Neural-network predictions for possibly hypothetical materials (not first-principles results).

compound & space group & system & theory & remark & result \\
\hline
a-Hf$_{0.7}$Al$_{0.3}$O$_{1.85}$/Ge interface & - & - & ML-r2SCAN with hybrid band edges & a learned potential made the glass; this method failed a lab check & CBO (Hf$_{0.7}$Al$_{0.3}$O$_{1.85}$ relative to Ge) 2.8 eV \\
V-doped Al at 450 K & - & - & ML-r2SCAN & - & free energy of solute segregation to grain boundaries -0.2 eV \\
Fm-3m LiBr(110) on P63/mmc BaLiSb(0001) & - & - & ML-r2SCAN+rVV10 with HSE06 band edges & - & VBO (LiBr relative to BaLiSb) -4.5 eV \\
RhAl$_{5}$Te$_{3}$O$_{18}$ & Cmm2, no. 35 & - & ML-r2SCAN & - & formation energy -2.1 eV/atom \\
Cu$_{2}$SbO$_{4}$F & C2/c, no. 15 & Cu vacancy (V$_\text{Cu}$) diffusion, ion charge: 2, path: the easiest & ML-HSE06 on a learned potential's paths & - & migration energy barrier 1.2 eV \\
ZrGa/ZnO(10$\bar{1}$0) & - & - & ML-r2SCAN with HSE06 band edges & this method failed a lab check & Schottky barrier Φ$_{n}$ -0.3 eV \\
Tc in Au at 400 K & - & - & ML-r2SCAN & - & free energy of solute segregation to grain boundaries -0.1 eV \\
lanthanum oxyselenide(001) slab & I4/mmm, no. 139 & - & ML-r2SCAN+rVV10 & - & surface formation energy 0.9 J/m^2 \\
a-Sn$_{31}$Ge$_{13}$Si$_{38}$Te$_{18}$ & - & - & ML-r2SCAN+rVV10 & a learned potential made the glass & elastic modulus (E) 56 GPa \\
KSbPdO$_{3}$ & P2$_{1}$/m, no. 11 & - & ML-HSE06 & - & estimated bandgap energy 2.0 eV \\
Ta$_{4}$PdCo$_{2}$Te$_{12}$ & C2/m, no. 12 & - & ML-r2SCAN+rVV10 & - & estimated bandgap energy 0.0 eV \\
Ga$_{4}$HgAs$_{4}$S & R3m, no. 160 & - & ML-GW (G₀W₀@r2SCAN) & - & estimated bandgap energy 1.1 eV \\
RhAgTi$_{4}$Mg$_{4}$ & Imm2, no. 44 & - & ML-r2SCAN & - & G-modulus 41 GPa \\
RaAcNiOsO6 & P21/c & - & ML-HSE06 & - & static dielectric constant 20 \\
amorphous SiO$_{2}$/HfO$_{2}$ interface modified by an oxide layer of 75 at.% W and 25 at.% Sr on a cation basis & - & - & ML-r2SCAN & a learned potential made the glass; this method failed a lab check; the HfO2 is largely crystalline & shift in threshold voltage -0.50 V \\
Cu$_{3}$Au(111) coating on LiCl(110) & - & - & ML-r2SCAN+rVV10 & this method failed a lab check & work of separation 0.5 J/m^2 \\